Task: estimate the ML-r²SCAN result for orthorhombic F3Ti2Ge7 (Cmmm).
Answer: reflectance dip wavelength 490 nm

Q: What does ML-r²SCAN give for tetragonal PdAu6Nb (P4/mmm)?
A: The imaginary part of the interband dielectric function at 1.5 eV is 31.3.

Q: What does ML-r²SCAN give for Ba5Hf2Sb (I4/mcm)?
A: The Debye temperature is 139 K.

Task: estimate the ML-r2SCAN and r2SCAN+rVV10 result for hexagonal Hg3AsS4Br (P63mc).
Answer: electronic polarisability 36.1 Å³ per formula unit

Q: What does ML-r²SCAN give for trigonal Al2Ag3PdZr2 (P3m1)?
A: The optical dielectric constant (real part, 633 nm) is 7.1.

Task: estimate the ML-r2SCAN+U result for W4B6O15 (P21).
Answer: vibrational contribution to the free energy at 600 K 27 meV per atom

Q: What does ML-HSE06+D3 give for monoclinic Ni2SiTe4 (Pm)?
A: The average volume per atom is 22.7 Å3/atom.

Task: estimate the ML-r2SCAN+U and HSE06 result for rhombohedral NbFeNi2O6 (R3).
Answer: maximum energy harvesting figure of merit 15.16 GPa